Source of all values: a machine-learned model estimating the named method's output, not calculations or measurements. Some random noise has been added.

Next is one Be atom in place of a host Sr atom immediately neighbouring the Ti vacancy in SrTiO3 (remark: all defects neutral), where ML-estimated HSE06 puts the defect-defect binding energy at 1.7 eV.
We report the ML-estimated r2SCAN work of adhesion (energy per area to part the interface into relaxed surfaces, leaving the impurity where the energy is lower) for W(110) on Mo-ended Mo2B(001) (CuAl2 structure) with B impurities at 8.2e14 cm⁻² trapped beneath the film (remark: not checked against measurements) as 5.18 J/m².
System: a layer of Au(111) on a substrate of B-ended aluminium diboride-type TiB2(0001) with 0.14 ML of B sandwiched between them (remark: not checked against measurements); functional: ML-estimated r2SCAN; relaxed separation work: 1.5 J/m².
According to ML-estimated r2SCAN, the impurity-modified work of separation for the Pd(111)/X2 oxyorthosilicate-type Y2SiO5(001) interface with 8.3 atoms/nm² of N (remark: not checked against measurements) equals 0.2 J/m².
If ML-estimated HSE06 is used for the nearest-neighbour pair of Br occupying one Se site and interstitial Sc in bulk 2H-WSe2, the resulting neutral complex binding energy is 0.3 eV.
For a system consisting of an interstitial Sc atom as a nearest neighbour of an extra Nb atom between lattice sites in SiGe (F-43m), the ML-estimated HSE06 association energy (energy released on pairing, with all species neutral) is 1.2 eV.
The energy of segregation (dopant at the optimal interface site minus dopant in the semiconductor) obtained with ML-estimated r2SCAN for one O atom in an interstitial position at the junction of ScNi2Ga (relaxed from COD 1523490) and Si(111) (remark: an idealized interface) is -0.8 eV.
The value we adopt for the ML-estimated HSE06 defect-defect binding energy of substitutional Bi on the Ge site adjacent to a single Pd interstitial in germanium (remark: all defects neutral) is 0.38 eV.
